Machine-learning estimates, not calculations

ML-predicted HSE06 hybrid DFT predicts that a copper–sodium defect pair (Cu_Si–Na_i) in sinoite (Si2N2O) (remark: shallow levels aren't counted) has a transition level below conduction band (0/-1) of 4.87 eV.
surrogate HSE06 hybrid DFT gives a beryllium–nitrogen defect pair (Be_Al–N_i) in w-AlN a binding energy (positive if they attract) (Be_Al(-1) + N_i(+1) → Be_Al–N_i(0)) of 1.68 eV.
ML-HSE06 hybrid DFT gives a magnesium–yttrium defect pair (Mg_Ce–Y_Ce) in ceria (CeO2) (remark: shallow levels aren't counted) a transition level above valence band (+1/0) of 0.78 eV.
surrogate HSE06 hybrid DFT predicts that Li on Si's site next to interstitial O in beta-Si3N4 in P63/m has a binding energy (positive if they attract) (Fermi level at the valence band's top) of 1.98 eV.
ML-predicted r2SCAN meta-GGA predicts that interstitial manganese (Mn_i) diffusion in corundum Al2O3 (doubly positive) has a migration barrier of 3.42 eV.
estimated HSE06 hybrid DFT predicts that a lutetium–oxygen defect pair (Lu_Hf–O_i) in polar orthorhombic HfO2 in No. 29 (remark: shallow levels aren't counted) has a transition level below conduction band (-1/-3) of 3.61 eV.
ML-predicted HSE06 hybrid DFT predicts that a silicon–chromium defect pair (Si_In–Cr_i) in cubic InP in No. 216 (remark: shallow levels aren't counted) has a transition level above valence band (+2/+1) of 0.68 eV.
ML-estimated r2SCAN meta-GGA predicts that Fe migration by the interstitial mechanism in GeO2 in P42/mnm (rutile, charge +1) has a migration barrier of 0.37 eV.
ML-predicted HSE06 hybrid DFT predicts that a strontium–zirconium defect pair (Sr_Zr–Zr_O) in m-ZrO2 (remark: shallow levels aren't counted) has a transition level above valence band (+2/0) of 3.47 eV.
ML-predicted r2SCAN meta-GGA predicts that diffusion of carbon-site molybdenum via carbon vacancies in 4H-SiC (doubly negative) has a migration barrier of 4.13 eV.
ML-estimated HSE06 hybrid DFT predicts that a chlorine–sulfur defect pair (Cl_Si–S_Si) in diamond cubic Si has a binding energy (positive if they attract) (Fermi level at the valence band's top) of 1.25 eV.
ML-HSE06 hybrid DFT predicts that a silver–hafnium defect pair (Ag_Zn–Hf_Zn) in zinc blende ZnS in No. 216 has a binding energy (positive if they attract) (Ag_Zn(-1) + Hf_Zn(+2) → Ag_Zn–Hf_Zn(+1)) of 0.9 eV.
estimated HSE06 hybrid DFT predicts that a scandium–vacancy defect pair (Sc_Ge–v_Si) in zinc blende Si0.5Ge0.5 in No. 216 (an ordered alloy) (remark: shallow levels aren't counted) has a transition level above valence band (0/-1) of 0.38 eV.
ML-predicted r2SCAN meta-GGA gives interstitial tantalum (Ta_i) diffusion in ordered crystalline ZnGaInO4 (singly positive) a migration barrier of 1.1 eV.
surrogate HSE06 hybrid DFT predicts that a silicon–copper defect pair (Si_W–Cu_i) in 2H-WSe2 has a binding energy (positive if they attract) (between neutral defects) of 1.49 eV.
ML-estimated HSE06 hybrid DFT gives a copper–sodium defect pair (Cu_i–Na_i) in tetragonal rutile SnO2 a binding energy (positive if they attract) (Cu_i(+1) + Na_i(+1) → Cu_i–Na_i(+2)) of -0.11 eV.